Values estimated by a neural network for possibly hypothetical materials (not calculations)

When a neutral vacancy on the O sublattice in monoclinic CuO6PtW (space group Pc) (in the oxygen-rich limit) is calculated with ML-r2SCAN, the formation energy is 2.25 eV.
We ran ML-r2SCAN on a neutral vacancy on the Rh sublattice in orthorhombic Ga8Mn3RhSc10 (space group Pbam) (in the rhodium-rich limit) and found that its formation energy is 2.76 eV.
We ran ML-r2SCAN on a neutral Se vacancy in NiRh2Se4 (space group Fd-3m) (Se-rich) and found that its formation energy is 2.58 eV.
We ran ML-r2SCAN on a neutral vacancy on the Cu sublattice in orthorhombic Al3Cu4La4Si9Sr4 (space group Fmmm) (in the copper-rich limit) and found that its formation energy is 1.01 eV.
We ran ML-r2SCAN on a neutral S vacancy in Te2MnZrS6 (space group P21/c) (S-rich) and found that its formation energy is 0.77 eV.
When a neutral vacancy on the Tl sublattice in orthorhombic F7In2Tl (space group Immm) (in the thallium-rich limit) is calculated with ML-r2SCAN, the formation energy is 3.93 eV.
When a neutral vacancy on the Cu sublattice in tetragonal AlCuPb2S4 (space group I-42m) (in the copper-rich limit) is calculated with ML-r2SCAN+rVV10, the formation energy is 0.50 eV.
We ran ML-r2SCAN on a neutral vacancy on the As sublattice in triclinic barium pyroarsenate (space group P-1) (in the arsenic-rich limit) and found that its formation energy is 7.69 eV.
We ran ML-r2SCAN on a neutral vacancy on the Se sublattice in orthorhombic Ag6Na3S6Se9Sm4 (space group Ccc2) (in the selenium-rich limit) and found that its formation energy is 0.41 eV.
We ran ML-HSE06 on a neutral vacancy on the S sublattice in orthorhombic CuGeLi2S4 (space group Pmn21) (in the sulfur-rich limit) and found that its formation energy is 1.06 eV.
When a neutral vacancy on the C sublattice in cubic C6FeFr2MnN6 (space group Fm-3m) (in the carbon-rich limit) is calculated with ML-r2SCAN, the formation energy is 1.97 eV.
We ran ML-r2SCAN+rVV10 on a neutral vacancy on the S sublattice in rhombohedral Ag6Cu4Ni2S16ScV3 (space group R3) (in the sulfur-rich limit) and found that its formation energy is 2.34 eV.
We ran ML-r2SCAN on a neutral vacancy on the Pd sublattice in tetragonal CoPd4Pt5 (space group P4/mmm) (in the palladium-rich limit) and found that its formation energy is 1.06 eV.
We ran ML-r2SCAN on a neutral vacancy on the Ni sublattice in tetragonal FeGa3Ni2 (space group P4/mmm) (in the nickel-rich limit) and found that its formation energy is 0.46 eV.
We ran ML-r2SCAN on a neutral vacancy on the O sublattice in trigonal C3O2SnY4 (space group P31) (in the oxygen-rich limit) and found that its formation energy is 6.49 eV.
When a neutral vacancy on the N sublattice in cubic Co3InN (space group Pm-3m) (in the nitrogen-rich limit) is calculated with ML-r2SCAN, the formation energy is 0.99 eV.